Machine-learning estimates, not calculations

According to ML-HSE06, the Fe_Ti-S_O pair in rutile TiO2 (P42/mnm) has a complex binding energy for total charge +5 of 0.75 eV.

According to ML-predicted HSE06, the Mg-on-Hf substitution adjacent to the Na-on-Hf substitution in HfO2 (Pca21) has a neutral complex dissociation energy of 1.44 eV.

According to estimated r2SCAN, vacancy-assisted Li on Ga sites (with V_Ga) [-5] in GaN (P63mc) (wurtzite) has an activation energy for migration of 1.87 eV.

According to ML-HSE06, N in interstitial configuration with charge 0 in wurtzite ZnO has a long-range migration barrier of 1.89 eV.

According to ML-predicted HSE06, Al on Sc's site next to Nb on Sc's site in bixbyite Sc2O3 (remark: shallow levels aren't counted) has an energy of the +1/0 transition above the valence band top of 4.28 eV.

According to ML-HSE06, an Al_W substitution next to a V_W vacancy in bulk 2H-WS2 has a binding energy (attraction positive) for Al_W(-1) + v_W(0) → Al_W–v_W(-1) of 1.03 eV.

According to ML-predicted HSE06, B on Al's site next to interstitial Na in wurtzite AlN (P63mc) (remark: shallow levels aren't counted) has a +1/-1 ionization level above the VBM of 5.2 eV.

According to ML-predicted HSE06, a nearest-neighbor pair of rhenium replacing a hafnium atom and silver in place of one zirconium atom in HfZrO4 (Pc) (an ordered alloy) has a binding energy (positive if they attract) (Fermi level at the host's own trapped hole's level) of 0.1 eV.

According to ML-hybrid DFT (HSE06), a defect pair of As on a lattice site and an interstitial vanadium atom in diamond cubic Si (Fd-3m) has a pairing energy for As_Si^{+} + vanadium_i^{0} + e⁻ -> (As_Si–vanadium_i)^{0} (positive = bound) of 0.49 eV.

According to ML-predicted HSE06, an interstitial F atom with the Re_Al substitutional defect as its nearest neighbour in θ-Al2O3 has a binding energy (positive if they attract) (Fermi level at mid-gap) of 0.95 eV.

According to ML-predicted r2SCAN, Co_int(+3) in BN (P63/mmc) (hexagonal) has a migration barrier of 0.63 eV.

According to ML-predicted HSE06, the F interstitial paired with substitutional Y on the Si site at nearest-neighbour distance in α-quartz SiO2 (remark: shallow levels aren't counted) has a +2/+1 charge-state transition energy above the VBM of 0.07 eV.

According to surrogate r2SCAN, the Be interstitial with charge +2 in WSe2 (P63/mmc) (bulk 2H) has a migration barrier of 0.93 eV.

According to ML-predicted HSE06, the 1NN complex of the Hf vacancy with the Ga-on-Hf substitution in hafnon (HfSiO4) (remark: shallow levels aren't counted) has a position of the +2/+1 level above the VBM of 0.29 eV.

According to surrogate HSE06, a silicon atom occupying a lanthanum site beside substitutional germanium on the aluminum sublattice in rhombohedral LaAlO3 (remark: shallow levels aren't counted) has a ε(+2/0) above the valence band maximum of 4.43 eV.

At the surrogate HSE06 level, diffusing Fe interstitials in charge state +2 in germanium shows an activation energy for migration of 0.5 eV.